Values estimated by a neural network for materials that may not exist (not calculations).

We ran ML-r2SCAN on Al3Mg/ZrO2 (remark: a learned potential made the glass; this method failed a lab check) and found that its effective work function is 3.58 eV.

We ran ML-r2SCAN with HSE06 band edges on RhGa on CdZnTe2(110) (remark: this method failed a lab check) and found that its electron barrier is 0.61 eV.

When Pnma PtGe(101) on Fm-3m MgO(100) is calculated with ML-r2SCAN+rVV10 with HSE06 band edges (remark: this method failed a lab check), the electron barrier is 3.80 eV.

We ran ML-r2SCAN on Mg4AlGa10Si4Ge (No. 127) and found that its predicted band gap is 0.00 eV.